Estimated by a model fitted to DFT

compound  theory  remark  W_sep [J/m²]
ThOTe(001) with a LiZnP(110) overlayer  ML-predicted r2SCAN+rVV10  -  0.32
LuPd(111) with a monoclinic MoO2(100) overlayer  ML-predicted r2SCAN+rVV10  -  2.39
P-3m1 Ta2C(0001) on P21/c MoO2(10-1)  ML-predicted r2SCAN+rVV10  -  3.88
Cmcm Pd3S(111) on Fm-3m Pt(111)  ML-predicted r2SCAN+rVV10  -  3.08
LiTl(100) with a LaSe(100) overlayer  ML-predicted r2SCAN+rVV10  -  0.95
F-43m CdTe(110) on Pnma NdScO3(100)  ML-predicted r2SCAN+rVV10  -  0.54
Mg(0001) on RuB2(110)  ML-predicted r2SCAN+rVV10  this method has passed no lab check, and failed one on pairs that react  2.57
Pm-3m NiAl(110) on R3m BaTiO3(11-20)  ML-predicted r2SCAN+rVV10  this method failed a lab check: work of separation  1.29
BaO(100) with an Ag2ZnSnS4(001) overlayer  ML-predicted r2SCAN+rVV10  -  0.84
BeSiN2(010) with a Mg2Sn(110) overlayer  ML-predicted r2SCAN+rVV10  -  1.24
Mg(10-10) with a TiAl(110) overlayer  ML-predicted r2SCAN+rVV10  -  1.88
ZnTiO3(10-14) with a Mo3Ge(100) overlayer  ML-predicted r2SCAN+rVV10  this method failed a lab check: work of separation  1.7
FeSi(100) with an α-W(110) overlayer  ML-predicted r2SCAN+rVV10  this method failed a lab check: work of separation  5.05
Ga2AsP(100) [zincblende (110)] with a CoGe2(201) overlayer  ML-predicted r2SCAN+rVV10  this method failed a lab check: work of separation  1.31
P6222 TaGe2(0001) on Fm-3m GeTe(100)  ML-predicted r2SCAN+rVV10  this method failed a lab check: work of separation  1.4
Ti3Al(0001) with a Na(100) overlayer  ML-predicted r2SCAN+rVV10  -  1.16